Within ML-HSE06 hybrid DFT, a-AlTaOxNy (Al:Ta = 76:24, O:N = 84:16) (remark: a learned potential made the glass) is found to have a predicted gap with tail states of 4.11 eV.
MgS0.9375Se0.0625/Zn0.6875Cd0.3125S on GaAs(110) was studied in ML-HSE06 + spin-orbit coupling (remark: this method failed a lab check), where its electron barrier from the first layer into the second equals -0.91 eV.
Ba-doped Ag at 650 K was studied in ML-r2SCAN meta-GGA, where its free energy of segregation to grain boundaries equals -1.34 eV.
Interstitial Hf in strontium hafnium oxide Sr2Hf3O8 (C2/m, monoclinic) was studied in ML-DD-RSH-CAM (remark: further charges may be stable), where its transition level above valence band (0/-1) equals 6.89 eV.
Within an ML model of a learned potential, amorphous Si88Sc12 oxide is found to have a density of 2.29 g/cm³.
Within ML-r²SCAN+rVV10 with HSE06 band edges, P-3m1 CaMg2N2(10-11) on P21/m TiS3(001) is found to have a valence offset (film less substrate) of 0.34 eV.
a tetragonal magnesium fluoride (100)/monoclinic lithium orthotantalate (001) junction was studied in ML-r²SCAN+rVV10 with HSE06 band edges, where its valence offset (film less substrate) equals -2.65 eV.
The (110) surface of intermetallic Ni2MnSn (Fm-3m, cubic) was studied in ML-r2SCAN meta-GGA, where its surface energy equals 1.34 J/m².
Within ML-r²SCAN with HSE06 band edges, Li-site Ni in M-LiTa3O8 (remark: further charges may be stable) is found to have a transition level above valence band (+1/0) of 4.06 eV.
amorphous Ge26As19Se55 was studied in ML-r²SCAN+rVV10 (remark: a learned potential made the glass), where its Young's modulus equals 19.0 GPa.
Within ML-r2SCAN meta-GGA, Nb-doped Mo at 850 K is found to have a free energy of segregation to grain boundaries of -0.11 eV.
AuAlS2 (R-3m) (at 300 K) was studied in ML-r²SCAN+rVV10, where its isotopically pure lattice thermal conductivity equals 17.6 W/(m K).
HAuO2 (I4122) was studied in ML-r2SCAN meta-GGA, where its mean electron mass equals 0.87 electron masses.
the rubidium barium neptunium sulfide Rb2BaNp2S7 (P-3, trigonal) was studied in ML-r²SCAN+rVV10, where its mean electron mass equals 6.1 electron masses.
Within ML-r2SCAN meta-GGA, the (130) surface of Ca4MgBeSi4O14 (C2/c, monoclinic) is found to have a surface energy of 1.18 J/m².
BLiTi2O5·2H2O (C2/c, monoclinic) was studied in ML-HSE06 hybrid DFT, where its electronic permittivity equals 3.47.
Within ML-r²SCAN+rVV10, monolayer antimonene on Pb(100) is found to have a unrelaxed work of separation of 0.38 J/m².
Within ML-HSE06 hybrid DFT, C14H12F12I2N2 (P2, monoclinic) is found to have a predicted band gap of 5.37 eV.
The (111) surface of BaZn2Si2O7 (Cmcm, orthorhombic) was studied in ML-r2SCAN meta-GGA, where its ionization potential equals 5.90 eV.
the lithium holmium magnesium phosphide LiHoMgP2 (Pnma, orthorhombic) was studied in ML-r2SCAN meta-GGA (remark: 4f levels left out), where its predicted band gap equals 0.87 eV.
Ca2ZnSbP (Cmc21, orthorhombic) was studied in ML-r²SCAN+rVV10, where its mean electron mass equals 0.45 electron masses.
Within ML-r2SCAN meta-GGA, BaTe3O7 (P21/c, monoclinic) is found to have a mean electron mass of 2.59 electron masses.
SrGe on InGaP2(110) was studied in ML-r2SCAN meta-GGA, where its interface energy equals -0.25 J/m².
Within ML-r²SCAN+D3, a-As0.13Se0.65S0.22 (remark: a learned potential made the glass) is found to have a formation energy of 0.05 eV/atom.